# Surrogate-model predictions for known or invented materials (not first-principles results)

At the ML-r2SCAN+rVV10 level, TiCu3P2 in P4/mmm shows an interband ε2 (1.5 eV) of 22.6.
At the ML-r2SCAN level, Ir2ScSi2 in P4/nmm shows an elastic constant (C11) of 257 GPa.